Surrogate-model predictions for possibly hypothetical materials

NiOs3 in No. 221 by ML-r2SCAN meta-GGA → transverse elastic wave velocity v_t 3.05 km s⁻¹
Ti3Zn3Si8Sn10 in No. 164 by ML-r2SCAN meta-GGA → transverse elastic wave velocity v_t 2.73 km s⁻¹
Sc6CuAu5 in No. 65 by ML-r2SCAN meta-GGA → transverse elastic wave velocity v_t 2.06 km s⁻¹
Ni2SrS3 in No. 164 by ML-r2SCAN+rVV10 → transverse elastic wave velocity v_t 2.80 km s⁻¹